# Properties predicted by machine learning for possibly hypothetical materials (not first-principles results)

We ran ML-HSE06, on the structure from r2SCAN+U on CoP2O6 (C2/c) and found that its ion-clamped dielectric constant from the HSE06 hybrid functional is 2.68.
When the Mn–Au exchange defect in intermetallic MnAu<sub>3</sub> (Pm-3m, No. 221) (charge: 0) is calculated with ML-DFT (r2SCAN), the site-exchange energy for two neighboring atoms is 0.43 eV.
We ran ML-hybrid DFT (HSE06) on BaCa<sub>3</sub>CrSiIr<sub>3</sub> (Pmn2<sub>1</sub>, No. 31) and found that its predicted band gap is 0.00 eV.
We ran ML-r2SCAN+rVV10 on amorphous Ba42S39Zn19 oxide (remark: a learned potential made the glass) and found that its formation energy is -2.48 eV atom⁻¹.
We ran ML-r2SCAN, quasi-harmonic to first order on MgCa<sub>3</sub>O<sub>4</sub> (magnesium calcium oxide) (Cm, No. 8) and found that its average linear CTE at 300 K (r2SCAN) is 7.8 10⁻⁶/K.
When MgBr2·9H2O (C2/c) is calculated with ML-hybrid DFT (HSE06), the clamped-ion dielectric permittivity ε(∞) is 2.35.
When SbAsO<sub>3</sub> (P2<sub>1</sub>/c, No. 14) (T/K = 300) is calculated with ML-r2SCAN+rVV10, the κ<sub>L</sub> (isotopically pure) is 2.38 W/(m·K).
We ran an ML model of a dielectric-dependent hybrid+SOC on SrHfO3/LaScO3 on Ba0.5Sr0.5HfO3(001) (remark: this method failed a lab check) and found that its ΔE<sub>c</sub> (LaScO<sub>3</sub> relative to SrHfO<sub>3</sub>) is 0.19 eV.
We ran ML-DFT (r2SCAN) on Co4NdB (P6/mmm, no. 191) and found that its shear modulus G is 72 GPa.
We ran ML-r2SCAN+rVV10 with HSE06 band edges on monolayer SnSe on As(0001) (remark: this method failed a lab check) and found that its electron barrier height is 1.03 eV.
We ran ML-DFT (r2SCAN) on Zn as a dilute alloying solute in Pd (Fm-3m, No. 225) and found that its E<sub>sol</sub> relative to the pure solute element is -1.49 eV.
We ran an ML model of a dielectric-dependent hybrid+SOC on the interface of β-AlGa<sub>0.75</sub>In<sub>0.25</sub>O<sub>3</sub> with β-Al<sub>1.25</sub>In<sub>0.5</sub>Ga<sub>0.25</sub>O<sub>3</sub>, pseudomorphic on β-Al<sub>1.25</sub>In<sub>0.5</sub>Sc<sub>0.25</sub>O<sub>3</sub>(001) (remark: this method failed a lab check) and found that its ΔE<sub>c</sub> (β-Al<sub>1.25</sub>In<sub>0.5</sub>Ga<sub>0.25</sub>O<sub>3</sub> relative to β-AlIn<sub>0.25</sub>Ga<sub>0.75</sub>O<sub>3</sub>) is -0.09 eV.
When a (0 1 3)-oriented surface of ordered Si<sub>0.75</sub>Sn<sub>0.25</sub>O<sub>2</sub> (Immm, No. 71) is calculated with ML-DFT (r2SCAN), the surface energy per unit area is 1.01 J/m^2.
When YFe<sub>4</sub>P<sub>2</sub> (yttrium iron phosphide) (P4<sub>2</sub>/mnm, No. 136) is calculated with ML-DFT (r2SCAN), the electron-phonon resistivity at 300 K is 58 μΩ·cm.
When CsSbMnTe3 (Cmcm) is calculated with ML-r2SCAN+rVV10, the predicted band gap is 0.51 eV.
We ran ML-r2SCAN+rVV10 on amorphous Mg51Sr27Nb22 oxide (remark: a learned potential made the glass) and found that its mass density (ρ) is 4.06 g cm⁻³.
When LaBeThN3 (P21/m) is calculated with ML-DFT (r2SCAN), the static dielectric constant κ is 38.1.
When V3Pd on 6H-SiC(0001) is calculated with ML-r2SCAN with HSE06 band edges (remark: this method failed a lab check), the electron barrier height is 0.73 eV.
When a (0 0 1)-oriented surface of intermetallic SmZn<sub>2</sub>Fe<sub>10</sub> (Immm, No. 71) is calculated with ML-DFT (r2SCAN), the surface energy per unit area is 1.84 J/m^2.
When KMoO<sub>3</sub>(OH) (P2<sub>1</sub>/c, No. 14) (T/K = 300) is calculated with ML-DFT (r2SCAN), the κ<sub>L</sub> (isotopically pure) is 0.91 W/(m·K).
When amorphous Ge34Si8Se58 is calculated with ML-hybrid DFT (HSE06) (remark: a learned potential made the glass), the predicted bandgap without tail states is 2.17 eV.
We ran ML-DFT (r2SCAN) on the (111) surface of YMg2 (Fd-3m) and found that its work function is 3.43 eV.
When a (1 1 1)-oriented surface of Ca<sub>2</sub>RuO<sub>2</sub>Se<sub>2</sub> (C2/m, No. 12) (from the bulk band edges) is calculated with ML-hybrid DFT (HSE06), the VBM depth below vacuum is 5.00 eV.
We ran ML-DFT (r2SCAN) on Lu<sub>3</sub>AuTa<sub>12</sub>O<sub>36</sub> (lutetium gold tantalum oxide) (Cmcm, No. 63) and found that its shear modulus G is 81 GPa.
When a (1 1 0)-oriented surface of BaAl<sub>2</sub>Ge (barium aluminum germanide) (Pnma, No. 62) is calculated with ML-DFT (r2SCAN), the surface energy per unit area is 0.69 J/m^2.
When YAg<sub>2</sub>BiO<sub>2</sub>S<sub>2</sub> (P4mm, No. 99) is calculated with ML-DFT (r2SCAN), the hole effective mass is 1.12 m₀.
When P-4m2 AlInP2(100) [zincblende (110)] on R-3m Sb2Te3(0001) is calculated with ML-r2SCAN+rVV10 with HSE06 band edges, the ΔE<sub>v</sub> (AlInP<sub>2</sub> relative to Sb<sub>2</sub>Te<sub>3</sub>) is -0.53 eV.
We ran ML-r2SCAN+rVV10 with HSE06 band edges on cubic Pr<sub>2</sub>O<sub>3</sub>(110) deposited on LiCl(100) (remark: 4f levels left out) and found that its ΔE<sub>v</sub> (Pr<sub>2</sub>O<sub>3</sub> relative to LiCl) is 0.85 eV.
When Ac<sub>2</sub>CS (R-3m, No. 166) is calculated with ML-DFT (r2SCAN), the shear modulus G is 46.8 GPa.
When crystalline MoIrC2 on amorphous HfO2 is calculated with ML-DFT (r2SCAN) (remark: a learned potential made the glass; this method failed a lab check), the effective metal work function is 4.53 eV.
We ran ML-r2SCAN with HSE06 band edges on an Y<sub>C</sub> center in B<sub>4</sub>C (R-3m, No. 166) (at the chemical potential limit most favorable to the defect) (remark: further charges may be stable) and found that its formation energy with the Fermi level at midgap is 4.54 eV.
When CsBiTeO6 (P312) is calculated with ML-DFT (r2SCAN), the static dielectric constant κ is 8.0.